- SnGe3Os3S6 (space group P21/m), at 300 K: ML-r2SCAN+rVV10 wavenumber below which vibrational modes carry 50% of the heat current 54.4 cm-1